{"compound": "ordered In0.5Ga4.5Sn", "space_group": "P4/mmm, no. 123", "method": "ML-r2SCAN", "shear modulus μ [GPa]": 8}
{"compound": "ordered Cd0.5Zn0.5Se0.5S0.5", "space_group": "R3m, no. 160", "method": "ML-r2SCAN", "average lattice thermal conductivity κ_L at 300 K without isotope scattering (Boltzmann transport equation, r2SCAN) [W/m-K]": 9}
{"compound": "amorphous Al92Sr8 oxynitride with 35% N", "method": "ML-HSE06", "remark": "a learned potential made the glass", "estimated bandgap energy with band tails included [eV]": 3.8}
{"compound": "crystalline Ir3ZrC4 on amorphous Al2O3 with 4.5 O/nm² between them", "method": "ML-r2SCAN", "remark": "a learned potential made the glass; this method failed a lab check", "WF_eff [eV]": 4.5}
{"compound": "Y4NiGe5O17", "space_group": "P-3c1, no. 165", "method": "ML-r2SCAN+rVV10", "bulk modulus [GPa]": 175}
{"compound": "Ba2Sb5Nb10O32", "space_group": "P-1, no. 2", "method": "ML-r2SCAN", "estimated bandgap [eV]": 0.0}
{"compound": "Y3Mg3RhPtCu", "space_group": "P-6, no. 174", "method": "ML-r2SCAN", "bulk modulus [GPa]": 78}
{"compound": "In0.375Al0.0625Ga0.5625As0.1875P0.0625Sb0.75/AlAs0.375Sb0.625 interface grown on GaSb(110)", "method": "ML-HSE06 + SOC", "remark": "this method failed a lab check", "valence band step from AlAs0.375Sb0.625 to In0.375Al0.0625Ga0.5625As0.1875P0.0625Sb0.75 [eV]": 0.4}
{"compound": "a-(Si0.84Zr0.12Hf0.04)O2", "method": "ML-r2SCAN+rVV10", "remark": "a learned potential made the glass", "modulus of elasticity [GPa]": 67}
{"compound": "LiBa4B3N6", "space_group": "Im-3m, no. 229", "system": "neutral Li-site vacancy (V_{Li}), Li-rich limit", "method": "ML-r2SCAN", "formation enthalpy [eV]": 2.7}
{"compound": "Ge2ScRh", "space_group": "P4/mmm, no. 123", "method": "ML-r2SCAN", "formation energy per atom [eV per atom]": -0.7}
{"compound": "a-Ge-Zr-Ba-Ga-O (cation ratio Ge:Zr:Ba:Ga = 55:24:11:10)", "method": "ML-r2SCAN", "remark": "a learned potential made the glass", "static relative permittivity ε_r": 11}
{"compound": "P63/mmc ScAl3C3(0001) on F-43m CdS(111)B, fit 3", "method": "ML-r2SCAN+rVV10 with HSE06 band edges", "valence band step from CdS to ScAl3C3 [eV]": 1.9}
{"compound": "ordered Mg0.25Hg0.75RuSe1.25S1.75", "space_group": "Pnma, no. 62", "system": "Au dopant on a Hg site (Au_{Hg}), under the most favorable growth conditions for the defect", "method": "ML-r2SCAN+rVV10 with HSE06 band edges", "remark": "further charges may be stable", "defect formation energy E^f for a mid-gap Fermi level [eV]": 0.6}
{"compound": "amorphous Si43Y29Ti28 oxynitride with 15% N", "method": "an ML model of a learned potential", "mass density [g cm⁻³]": 3.8}
{"compound": "La5Bi2Sb2", "space_group": "Cmce, no. 64", "method": "ML-GW (G0W0@HSE06)", "estimated bandgap [eV]": 0.2}
{"compound": "BaTiO3/Sr0.5Ca0.5HfO3 interface grown on Ba0.5Sr0.5TiO3(001)", "method": "an ML model of a dielectric-dependent hybrid + SOC", "remark": "this method failed a lab check", "valence band step from Sr0.5Ca0.5HfO3 to BaTiO3 [eV]": 0.8}
{"compound": "a-Te-As-S-Si (30 at.% As, 17 at.% S and 17 at.% Si, balance Te)", "method": "ML-r2SCAN+D3", "remark": "a learned potential made the glass", "energy of formation [eV per atom]": -0.1}
{"compound": "a-Si20.8Mg11.8Sc8.2O46.2N13", "method": "an ML model of a learned potential", "mass density [g cm⁻³]": 2.9}
{"compound": "AgMgAsO4", "space_group": "I-4, no. 82", "system": "Ni dopant on a Mg site (Ni_{Mg})", "method": "ML-r2SCAN with HSE06 band edges", "remark": "further charges may be stable", "ε(+1/0) − E_v [eV]": 1.0}
{"compound": "amorphous Ge26Sb20Ga6Se48", "method": "an ML model of a learned potential", "mass density [g cm⁻³]": 5.0}
{"compound": "hexagonal NbAu2(10-10) on tetragonal Rb2HgO2(001), fit 2", "method": "ML-r2SCAN+rVV10", "remark": "this method failed a lab check", "ideal work of separation (W_sep) [J/m²]": 2.0}
{"compound": "Li39ZrNi40", "space_group": "Cm", "system": "neutral Ni vacancy, Ni-rich", "method": "ML-r2SCAN", "formation enthalpy [eV]": 0.0}
{"compound": "ZnO(000-1) with a Ti5Si3 overlayer", "method": "ML-r2SCAN with HSE06 band edges", "remark": "this method failed a lab check", "n-type Schottky barrier [eV]": 0.1}